amorphous Ca68Ti17Zr15
functional: ML-DFT-r2SCAN
remark: a learned potential made the glass; the modulus is about 15% above a fully relaxed glass's
Young's modulus: 21.8 GPa

amorphous C67B28N5 at 2.802 g/cm³
functional: ML-r2SCAN+rVV10
remark: a learned potential made the glass
Young's modulus: 468 GPa

amorphous SnO2-SiO2-ZnO (25 mol% SiO2 and 23 mol% ZnO, balance SnO2)
functional: ML-r2SCAN+rVV10
remark: a learned potential made the glass
Young's modulus: 101 GPa

amorphous ZrO2-doped Ta2O5 (7.7 mol% ZrO2)
functional: ML-r2SCAN+rVV10
remark: a learned potential made the glass
Young's modulus: 93 GPa

amorphous Fe70Ni19C11
functional: ML-DFT-r2SCAN
remark: a learned potential made the glass; the modulus is about 15% above a fully relaxed glass's
Young's modulus: 149 GPa

amorphous Al2O3-GeO2-ZrO2-SiO2 (22.7 mol% Al2O3, 19.6 mol% ZrO2 and 12.3 mol% SiO2, balance GeO2)
functional: ML-r2SCAN+rVV10
remark: a learned potential made the glass
Young's modulus: 99 GPa

amorphous Fe80B15W5
functional: ML-DFT-r2SCAN
remark: a learned potential made the glass; the modulus is about 15% above a fully relaxed glass's
Young's modulus: 167 GPa

amorphous ZrO2-TiO2-Ta2O5 (31.8 mol% TiO2 and 2.6 mol% Ta2O5, balance ZrO2)
functional: ML-r2SCAN+rVV10
remark: a learned potential made the glass
Young's modulus: 134 GPa

amorphous GeO2/La2O3-doped TiO2 (15.1 mol% GeO2 and 8.1 mol% La2O3)
functional: ML-r2SCAN+rVV10
remark: a learned potential made the glass
Young's modulus: 106 GPa

amorphous Te50Ga42In8
functional: ML-r2SCAN+rVV10
remark: a learned potential made the glass
Young's modulus: 37.2 GPa

amorphous Al0.68Si0.32OxNy (N/(N+O) = 0.49)
functional: ML-r2SCAN+rVV10
remark: a learned potential made the glass
Young's modulus: 191 GPa

amorphous Al2O3-SiO2-BaO-SrO (22.6 mol% SiO2, 12.9 mol% BaO and 3.2 mol% SrO, balance Al2O3)
functional: ML-r2SCAN+rVV10
remark: a learned potential made the glass
Young's modulus: 113 GPa

amorphous Fe58B21Al21
functional: ML-DFT-r2SCAN
remark: a learned potential made the glass; the modulus is about 15% above a fully relaxed glass's
Young's modulus: 168 GPa

amorphous S47Ga42Si11
functional: ML-r2SCAN+rVV10
remark: a learned potential made the glass
Young's modulus: 56 GPa

amorphous In2O3-B2O3-GeO2-La2O3 (26.1 mol% GeO2, 15.7 mol% B2O3 and 7.8 mol% La2O3, balance In2O3)
functional: ML-r2SCAN+rVV10
remark: a learned potential made the glass
Young's modulus: 91 GPa

amorphous S57Se43
functional: ML-r2SCAN+rVV10
remark: a learned potential made the glass
Young's modulus: 10.6 GPa

amorphous Si38Ca51O11 at 2.788 g/cm³
functional: ML-r2SCAN+rVV10
remark: a learned potential made the glass
Young's modulus: 72 GPa

amorphous P0.57Hf0.43OxNy (N/(N+O) = 0.3)
functional: ML-r2SCAN+rVV10
remark: a learned potential made the glass
Young's modulus: 107 GPa

amorphous HfO2/La2O3-doped Ta2O5 (18.2 mol% HfO2 and 4.5 mol% La2O3)
functional: ML-r2SCAN+rVV10
remark: a learned potential made the glass
Young's modulus: 94 GPa

amorphous Ta2O5-GeO2-BaO-SiO2 (24.2 mol% GeO2, 19.7 mol% BaO and 4.5 mol% SiO2, balance Ta2O5)
functional: ML-r2SCAN+rVV10
remark: a learned potential made the glass
Young's modulus: 77 GPa

amorphous Al2O3-La2O3-ZrO2-Bi2O3 (11.3 mol% ZrO2, 8.5 mol% La2O3 and 5.7 mol% Bi2O3, balance Al2O3)
functional: ML-r2SCAN+rVV10
remark: a learned potential made the glass
Young's modulus: 132 GPa

amorphous Ba0.65Mg0.35O
functional: ML-r2SCAN+rVV10
remark: a learned potential made the glass
Young's modulus: 49.4 GPa

amorphous In2O3-ZnO-SiO2 (16.9 mol% ZnO and 13.6 mol% SiO2, balance In2O3)
functional: ML-r2SCAN+rVV10
remark: a learned potential made the glass
Young's modulus: 104 GPa

amorphous SiO2-BaO (43 mol% BaO, balance SiO2)
functional: ML-r2SCAN+rVV10
remark: a learned potential made the glass
Young's modulus: 53 GPa